Estimates, from a fitted model

# ML-estimated formation enthalpy [eV/atom]
Ag2PtSnS4 | -0.35
V2Se5 | -0.64
BSe | -0.39
YbOs2 | -0.23
Fe0.96Tb0.04S1.33 (C2/m, #12) | -0.63
CoCl3 (cobalt(III) chloride) | -0.9
Na2CaZr2Ta2O11 | -3.2
Y3Al11 (Immm, #71) | -0.41